Estimated by a model fitted to DFT

Crystal  Space group  System  Functional  Result
tetragonal ZrO2  -  interstitial Au in the +1 charge state  ML-estimated r2SCAN  diffusion barrier 1.5 eV
SiC  -  Cr in interstitial configuration in the +3 charge state, 4H  estimated r2SCAN  migration barrier 3.08 eV
LiTaO3  R3c  Ru migration by the interstitial mechanism, rhombohedral, charge +4  estimated r2SCAN  activation energy for migration 3.14 eV
Si  Fd-3m  vacancy-mediated Mg_Si (V_Si partner) carrying total charge +2, diamond-cubic  ML-HSE06  activation energy for migration 1.75 eV
ZnS  F-43m  Ga hopping via vacancies, zinc-blende, on S's site, paired with a vacancy of S, charge -1  surrogate r2SCAN  diffusion barrier 2.46 eV
La2O3  -  Cl(O) diffusing via V(O) in charge state +3, hexagonal  estimated r2SCAN  activation energy for migration 1.36 eV
Sc2O3  -  -2 state of Ni on Sc moving with a neighbouring V_Sc, bixbyite  ML-predicted r2SCAN  hopping barrier for long-range diffusion 2.45 eV
ZnO  P63mc  N on O moving with a neighbouring V_O in the -1 charge state, wurtzite  ML-predicted r2SCAN  migration barrier 2.68 eV
C  Fd-3m  Ga_i(+3), diamond-cubic  surrogate r2SCAN  migration enthalpy 2.43 eV
Al2O3  -  Mn interstitial in the +1 charge state, θ-phase  ML-estimated HSE06  rate-limiting migration barrier 0.35 eV
GaN  -  Mn(i) [+1], wurtzite  surrogate r2SCAN  long-range migration barrier 1.15 eV
litharge-type SnO  -  Ag_int(+2)  surrogate r2SCAN  kinetic barrier to long-range diffusion 0.57 eV
ZnSe  -  +3 state of Ga_i, zinc-blende  estimated HSE06  migration barrier 1.3 eV
hafnon, HfSiO4  -  mobile interstitial Fe with charge +2  surrogate r2SCAN  hopping barrier for long-range diffusion 0.66 eV
AlN  P63mc  interstitial Hf atoms in the +4 charge state, wurtzite  surrogate HSE06  activation energy for migration 1.92 eV
bixbyite In2O3  -  Fe_In + V_In complex with charge +2  surrogate HSE06  long-range migration barrier 2.57 eV